# Machine-learning estimates for materials that may not exist

[ML-r2SCAN meta-GGA] Al3Sn2F17 (aluminum tin fluoride) (space group P-1), neutral fluorine vacancy (V_F), F-rich: defect formation energy = 4.72 eV